Machine-learning estimates, not calculations

Within ML-r2SCAN+rVV10, Y3TaO7(100) (C222_1) covered by Nb3Sn(110) (Pm-3n) (remark: this method failed a lab check: work of separation) is found to have a work of separation of 2.1 J/m². TaAs(001) (I4_1md) covered by HfMo2(100) (Fd-3m) was studied in ML-r2SCAN+rVV10, where its work of separation equals 5 J/m².